Surrogate-model predictions

We ran ML-estimated r²SCAN+rVV10 on Fd-3m YNi2(100) on Fm-3m LiBr(100) (remark: this method failed a lab check: work of separation) and found that its work per unit area to separate the interface into two free surfaces is 0.5 J m⁻².